Output of a DFT surrogate for materials that may not exist:

Crystal & Space group & System & Method & Remark & Result \\
\hline
Zr15Li16Sn14Sb2 & I-42m & - & ML-DFT (r2SCAN) & - & shear modulus 50 GPa \\
amorphous 67.5HfO2·32.5Y2O3 & - & - & ML-r2SCAN+rVV10 & a learned potential made the glass & Young's modulus 131 GPa \\
BaCuScTe2Se & Cmcm & Y_{Ba} center & ML-hybrid DFT (HSE06) & further charges may be stable & transition level above valence band (+1/0) 1.0 eV \\
BaGe2O5 (barium digermanate) & Cmce & Cl_{O} center & ML-r2SCAN with HSE06 band edges & further charges may be stable & transition level above valence band (+1/0) 3.9 eV \\
yttrium tin telluride Y2SnTe4 & R-3m & - & ML-r2SCAN+rVV10 & - & formation energy -1.2 eV/atom \\
In5Sn12BiTe9 & R-3m & - & ML-DFT (r2SCAN) & - & shear modulus 22 GPa \\
Sr (111) in contact with Co2Si-structured Ni2Si (101) & - & - & ML-r2SCAN+rVV10 & this method failed a lab check & work of separation 2.3 J/m² \\
P63/mmc NiAs(10-10) on Fm-3m PbS(100) & - & - & ML-r2SCAN+rVV10 with HSE06 band edges & this method failed a lab check & electron barrier 0.3 eV \\
amorphous Si0.49Y0.43Al0.08O1.496N0.166 & - & - & an ML model of a learned potential & - & density 3.8 g/cm³ \\
cesium magnesium beryllium hydride Cs2Mg2Be3H12 & P2/c & - & ML-DFT (r2SCAN) & - & electronic permittivity by r2SCAN 3.0 \\
K2Sn(SeO4)2 & R-3m & - & ML-DFT (r2SCAN) & - & mean electron effective mass 0.6 m_e \\
In0.125Al0.4375Ga0.4375As/InAlP (62.5% In) heterojunction, pseudomorphic on GaAs(001) & - & - & ML-HSE06 + SOC & this method failed a lab check & hole barrier from the first layer into the second 0.4 eV \\